# Surrogate-model predictions for real and hypothetical materials (not first-principles results)

ML-r²SCAN predicts that LiSc(SO<sub>4</sub>)<sub>2</sub> [P-3m1] has a hole effective mass m<sub>h</sub>* in the (001) plane of 2.68 m₀.
ML-r²SCAN predicts that NbV<sub>2</sub>Sn<sub>3</sub>Mo<sub>6</sub> [R3m] has a reflectance (λ = 550 nm) of 58.2 %.